Rough figures, taken from calculations and perturbed at random.

Checked the approximate r²SCAN segregation energy from bulk In0.5Ga0.5As for Mn in place of Ga or In at the interface of In0.5Ga0.5As on InP(001) (1.43×10¹⁴ per cm²) and got 0.0 eV.
With the approximate r²SCAN functional, the segregation energy relative to bulk germanium for Cu as an interstitial at the interface of GaAs on Ge(001) (1.55×10¹⁴ per cm²) (remark: another sort of site lies lower) works out to -0.13 eV.
Approximate r²SCAN | carbon occupying the arsenic site at the boundary between the In0.25Ga0.75As layer and the underlying GaAs(001) (sheet concentration of 1.56×10¹⁴ atoms/cm²) | segregation energy from bulk In0.25Ga0.75As | 0.13 eV
Approximate r²SCAN predicts the segregation energy relative to bulk silicon for antimony occupying Ge or Si lattice sites at the interface of Si0.75Ge0.25 on (001)-oriented silicon (sheet concentration of 1.69×10¹⁴ atoms/cm²) (remark: the alloy is an ordered stand-in) to be 0.04 eV.
Going by approximate HSE, the segregation energy from bulk GaAs for interfacial Ge occupying Ga or In lattice sites in the In0.5Ga0.5P/GaAs(001) heterostructure (sheet concentration of 1.56×10¹⁴ atoms/cm²) should be -0.03 eV.
For a system consisting of Li as an interstitial at the interface of Ge on Si0.25Ge0.75(001) (1.59×10¹⁴ per cm²) (remark: the alloy is an ordered stand-in), the approximate HSE segregation energy relative to bulk germanium is about 0.07 eV.
For carbon occupying Ge or Si lattice sites at the interface of Si0.5Ge0.5 on (111)-oriented silicon (sheet concentration of 0.65×10¹⁴ atoms/cm²) (remark: the alloy is an ordered stand-in), the segregation energy relative to bulk silicon at the approximate r²SCAN level of theory is about 0.0 eV.
Estimated segregation energy from bulk GaAs for carbon occupying the arsenic site at the boundary between the Al0.25Ga0.75As layer and the underlying GaAs(001) (sheet concentration of 1.56×10¹⁴ atoms/cm²) (approximate r²SCAN): -0.10 eV.
The approximate r²SCAN functional places the segregation energy from bulk Si0.5Ge0.5 for the Si0.5Ge0.5/Si(001) heterojunction with Na incorporated interstitially at the interface (sheet concentration of 0.84×10¹⁴ atoms/cm²) (remark: the alloy is an ordered stand-in) at 0.0 eV.
We consider selenium occupying the nitrogen site at the boundary between the In0.25Ga0.75N layer and the underlying GaN(0001) (sheet concentration of 2.85×10¹⁴ atoms/cm²), for which the approximate HSE segregation energy from bulk In0.25Ga0.75N is about -0.1 eV.
For In in place of Ge or Si at the interface of Ge on Si(111) (1.95×10¹⁴ per cm²), we find the approximate HSE segregation energy relative to bulk silicon to be -0.45 eV.
Note on indium occupying Ge or Si lattice sites at the interface of Si0.75Ge0.25 on (001)-oriented silicon (sheet concentration of 1.69×10¹⁴ atoms/cm²) (remark: the alloy is an ordered stand-in): segregation energy from bulk Si0.75Ge0.25 with approximate HSE is 0.06 eV.
